Learned estimates of DFT results (not calculations):

| crystal | space group | case | theory | remark | result |
|---|---|---|---|---|---|
| Ge1 Sc1 Si1 Zn1 | F4̄3m | - | ML-r2SCAN | - | ΔE_f -0.25 eV atom⁻¹ |
| a-Ba₀.₇Sr₀.₃S/4H-SiC interface | - | - | ML-r2SCAN with hybrid band edges | a learned potential made the glass; this method failed a lab check | conduction-band offset ΔE_c (Ba₀.₇Sr₀.₃S₁ minus 4H-SiC) -0.22 eV |
| LaBi3O6 | Ia-3 | La migration by the interstitial mechanism, charge: 3, path: the easiest | ML-r2SCAN on a learned potential's paths | - | migration barrier E_m 1.08 eV |
| Co5 Ga2 Sm2 | R3̄m | - | ML-r2SCAN | - | average linear thermal expansivity at T = 300 K 13.4 10⁻⁶/K |
| Mn2 Ni1 Pd8 | C2/m | - | ML-r2SCAN | - | plasma energy 3.34 eV |
| Mo2 O9 Sb1 V1 | C2/c | - | ML-HSE06 | - | predicted band gap E_g 2.55 eV |
| bilayer PbAs2Te4 | - | - | ML-r2SCAN+rVV10 | this method failed a lab check | ideal work of separation 0.342 J m⁻² |
| Nb1 Sb2 Ti2 | Cmc2₁ | - | ML-r2SCAN | - | plasma energy 2.08 eV |
| Rh2 Se4 Zn1 | Fd3̄m | Fe on the Zn site, growth conditions giving the lowest defect formation energy | ML-r2SCAN with HSE06 band edges | further charges may be stable | energy of defect formation with the Fermi level at the gap centre 0.22 eV |
| B4 Mg1 Ni1 O12 Si1 Ti1 | P2₁/m | T = 300 K | ML-r2SCAN+U+rVV10 | - | lattice thermal conductivity κ_l in the absence of isotopic disorder 14.2 W m-1 K-1 |
| a-Bi₀.₂₃Sb₀.₂₉Te₀.₄₈ | - | - | ML-r2SCAN with HSE06's shift | a learned potential made the glass; this method failed a lab check | predicted Tauc gap 0.66 eV |
| Sr4PtAu3 | Pmm2 | - | ML-r2SCAN | - | shear modulus G 21.0 GPa |
| Ni1 Se4 V3 | Pmmm | - | ML-r2SCAN | - | predicted band gap E_g 0.00 eV |
| Ag4 S4 Zr1 | I4̄2m | Zr antisite on the S site | ML-r2SCAN+rVV10 with HSE06 band edges | further charges may be stable | trap level E_t − E_v (+1/0) 1.29 eV |
| a-Ge₀.₅₄Al₀.₄₆O₁.₇₇ | - | - | ML-r2SCAN | a learned potential made the glass | ε_s 7.9 |
| O8 Sr1 Ti1 V2 | P3̄m1 | - | ML-r2SCAN+U | - | bulk elastic modulus 88 GPa |
| Ag1 Ho1 Ni1 S3 | C2/m | neutral S vacancy defect, S-rich regime | ML-HSE06+D3 | - | formation energy 2.01 eV |
| CdFe2Te4 | I-4 | - | ML-HSE06 | - | ΔE_f -0.23 eV atom⁻¹ |
| Ca4HfZr3S12 | R3 | Na on Ca's site | an ML model of the study of a defect (r2SCAN, against HSE06's band edges) | further charges may be stable | ΔH_f of the defect at E_F = E_VBM + E_g/2 in its most favorable growth limit 0.23 eV |
| F14 Li1 Ta1 | P4/mmm | - | ML-r2SCAN | - | predicted band gap E_g 2.15 eV |
| Bi2 Ti1 | Pnnm | - | ML-r2SCAN+rVV10 | - | bulk elastic modulus 76 GPa |
| a-Mo₀.₃₅Te₀.₄₄S₀.₂₁ | - | - | ML-r2SCAN | a learned potential made the glass | ε_s 17.9 |
| CdZnSnO4 | Pnma | - | ML-r2SCAN | - | bulk elastic modulus 154 GPa |
| HfGe₂ on AlGaN₂ (101̄0) | - | - | ML-r2SCAN | - | interface energy per unit area 0.55 J m⁻² |